These calculated values have been blurred a little, so none is exact

According to approximate r2SCAN, manganese hopping between interstitial positions in bulk 2H-WS2 (q=0, unpaired electrons: 3) (remark: In r2SCAN, at the highest saddle, 1.0 electrons are in levels that lie above the host's conduction edge or under 0.15 eV below it, so they may be the host's, and the defect may not hold this charge there) has a migration energy for two-dimensional diffusion in the (0 0 1) plane of 0.48 eV.